Estimated by a model fitted to DFT

Within surrogate r²SCAN+rVV10, Fm-3m YB12(111) on Fd-3m LaMg2(111) is found to have an ideal work of separation of 4.5 J m-2.
Within surrogate r²SCAN+rVV10, a PbTi3O7 (100)/Sr2SnS4 (100) stack is found to have an ideal work of separation of 0.9 J m-2.
Within surrogate r²SCAN+rVV10, a HfMo2 (100)/AuSn (0001) stack is found to have an ideal work of separation of 3.8 J m-2.
a TiSi2 (010) (Fddd)/Mg (0001) stack was studied in surrogate r²SCAN+rVV10, where its ideal work of separation equals 1.7 J m-2.
a Th (111)/Hf2N2S (0001) stack was studied in surrogate r²SCAN+rVV10 (remark: this method failed a lab check: work of separation), where its ideal work of separation equals 2.7 J m-2.
Within surrogate r²SCAN+rVV10, a CaSe (100)/Na2PtO2 (010) stack is found to have an ideal work of separation of 0.7 J m-2.
Fm-3m Cu(110) on Pnma TiSi(110) was studied in surrogate r²SCAN+rVV10, where its ideal work of separation equals 3.2 J m-2.
a Nb3S4 (11-20)/In (001) stack was studied in surrogate r²SCAN+rVV10, where its ideal work of separation equals 0.9 J m-2.
Within surrogate r²SCAN+rVV10, a Cu3NbSe4 (110)/NaBr (110) stack is found to have an ideal work of separation of 0.5 J m-2.
a NbSe2 (0001)/Ti2InN (10-10) stack was studied in surrogate r²SCAN+rVV10, where its ideal work of separation equals 1.3 J m-2.
Within surrogate r²SCAN+rVV10, a MgPd (110)/TiSe (10-10) stack is found to have an ideal work of separation of 1.2 J m-2.
P21/m V2O5(001) on Cmc21 Ag2GeS3(110) was studied in surrogate r²SCAN+rVV10, where its ideal work of separation equals 0.3 J m-2.